Surrogate-model predictions

We ran ML-estimated r2SCAN+rVV10 on Ru(10-10) (P63/mmc) on a SrMoO4(101) (I41/a) substrate (remark: this method failed a lab check: work of separation) and found that its ideal work of separation (W_sep) is 0.89 J/m².
We ran ML-estimated r2SCAN+rVV10 on V6Si5(010) (Ibam) on an YMg(100) (Pm-3m) substrate and found that its ideal work of separation (W_sep) is 3.11 J/m².